Estimates, from a fitted model

Each compound, then its ML-estimated enthalpy of formation [eV/atom]
FeI3 (iron(III) iodide) -0.30
Tl0.2Cu4.8Ba2Ca3O11 (P4/mmm) -1.93
FeIn2F9 -2.65
CeCoBO5 -2.65
K4SnCl2O9 -1.18
CeCr2 (Imma, No. 74) 0.06
TmTaO4 -3.57
Cd2HgSe3 -0.55
K2H2SeO5 -1.42
Mn3N1.55Se0.4 (I4/mmm, No. 139) -0.45
CsTcO4 (cesium pertechnetate) -1.78
Fe2.97Ni0.33Sn -0.04
Mo4N -0.12
TlLiTe (Pnma, No. 62) -0.65
NbMg 0.06
CaLa2NiO5 -3.06